* amorphous N79B15La6 oxide: ML-r²SCAN+rVV10 (remark: a learned potential made the glass) density 3.40 g/cc
* CoSi on CdZnTe2(110): ML-DFT (r2SCAN) interfacial energy σ 1.82 J m⁻²